# Approximate values from a learned model (not first-principles results)

ML-r2SCAN+rVV10 gives Zn(0001)/Al2O3(0001) (corundum type) (remark: this method failed a lab check) a work of separation of 0.8 J/m². ML-r2SCAN+rVV10 gives double perovskite Ba2HoSbO6 (remark: 4f levels left out) an estimated band gap of 4.7 eV.